Estimates, from a fitted model

For each compound: ML-estimated Debye temperature [K]; ML-estimated energy of formation [eV per atom]; ML-estimated bulk modulus [gigapascals]; ML-estimated thermal conductivity λ [W/(m K)]
Er$_5$Mg$_4$Si$_{14}$ (erbium magnesium silicide), 400, -0.43, 82, 17
LuTa$_2$Os$_3$ intermetallic, 280, -0.39, 261, 12
Ga4S3, 310, -0.71, 42.4, 2.0
SiAgPt, 260, -0.37, 158, 22